ML estimates for materials that may not exist (not first-principles results)

CsScHgTe3 [Cmcm] by ML-r2SCAN+rVV10 -> magnetic moment per atom 0.00 μ_B/atom
SrPd6Sb4 [P-6m2] by ML-r²SCAN -> estimated electronic band gap Eg with SOC included 0.0 eV
SrCr2Al2B [P4/mmm] by ML-r²SCAN -> ρλ product along the least favorable axis 60 ×10⁻¹⁶ Ω m²
Ba2Pt4Al3Cd [Amm2] by ML-r²SCAN -> ρλ 18 ×10⁻¹⁶ Ω m²